Estimated by a model fitted to DFT

1. 4H-SiC, substitutional Na impurity at the Si site complexed with a substitutional Zn impurity at the C site (NaSi–ZnC): ML-hybrid DFT (HSE06) E_bind (Fermi energy at the valence band edge, isolated defects minus complex) 2.77 eV
2. GaSb, substitutional Sr impurity at the Ga site complexed with a substitutional Zn impurity at the Ga site (SrGa–ZnGa): ML-estimated hybrid DFT (HSE06) E_bind (Fermi energy at mid-gap, isolated defects minus complex) -0.21 eV
3. α-Al2O3 [R-3c], Be on Al's site next to Zr on Al's site: ML-estimated hybrid DFT (HSE06) E_bind (neutral defects, isolated defects minus complex) 5.77 eV
4. monoclinic Ga2O3, substitutional Ag impurity at the Ga site complexed with a substitutional Mo impurity at the Ga site (AgGa–MoGa): ML-estimated hybrid DFT (HSE06) E_bind (neutral defects, isolated defects minus complex) 3.48 eV
5. zinc-blende SiGe, substitutional O impurity at the Ge site complexed with a substitutional Sn impurity at the Ge site (OGe–SnGe), compositionally ordered alloy: ML-hybrid DFT (HSE06) E_bind (neutral defects, isolated defects minus complex) 0.48 eV
6. anatase TiO2, substitutional Sn impurity at the Ti site complexed with Co in an interstitial position (Sn_Ti–Co_i): ML-hybrid DFT (HSE06) E_bind ((Sn_Ti–Co_i)^3+ from Sn_Ti^0 + Co_i^3+, isolated defects minus complex) 0.02 eV
7. Si, H in an interstitial position complexed with Li in an interstitial position (H_i–Li_i): surrogate hybrid DFT (HSE06) E_bind ((H_i–Li_i)^2+ from H_i^+ + Li_i^+, isolated defects minus complex) -0.31 eV
8. monoclinic ZrO2 [P21/c, no. 14], substitutional C impurity at the Zr site complexed with a substitutional Mg impurity at the Zr site (CZr–MgZr): estimated hybrid DFT (HSE06) E_bind ((C_Zr–Mg_Zr)^2+ from C_Zr^+ + Mg_Zr^+, isolated defects minus complex) 1.09 eV
9. AlN, substitutional Cl impurity at the N site complexed with a substitutional W impurity at the Al site (ClN–WAl): ML-estimated hybrid DFT (HSE06) E_bind (Fermi energy at the conduction band edge, isolated defects minus complex) 2.4 eV
10. quartz (SiO2) [P3221, no. 154], substitutional C impurity at the Si site complexed with a substitutional Li impurity at the Si site (CSi–LiSi): estimated hybrid DFT (HSE06) E_bind (Fermi energy at the conduction band edge, isolated defects minus complex) 0.48 eV
11. HfZrO4 [Pc, no. 7], substitutional Si impurity at the Hf site complexed with Cu in an interstitial position (Si_Hf–Cu_i), compositionally ordered alloy: estimated hybrid DFT (HSE06) E_bind ((Si_Hf–Cu_i)^2+ from Si_Hf^0 + Cu_i^2+, isolated defects minus complex) 1.15 eV
12. m-HfO2, substitutional B impurity at the Hf site complexed with a substitutional Sc impurity at the Hf site (BHf–ScHf): ML-hybrid DFT (HSE06) E_bind ((B_Hf–Sc_Hf)^2- from B_Hf^- + Sc_Hf^-, isolated defects minus complex) 0.01 eV